## Be2In2Se5 (P-3m1), evaluated at temperature T = 300 K
ML-r²SCAN+rVV10 results
κ_L: 5.8 W/m-K

## Nb3RuIr2 (P4/mmm)
ML-r2SCAN results
spectral reflectance R(λ) at 650 nm: 53.5 %